Estimated by a model fitted to DFT

Task: estimate the estimated HSE06 result for the nearest-neighbour pair of N substituting for Si and S occupying one C site in 4H-SiC (P63mc).
Answer: energy gain upon N_Si(+1) + S_C(+2) → N_Si–S_C(+3) -0.47 eV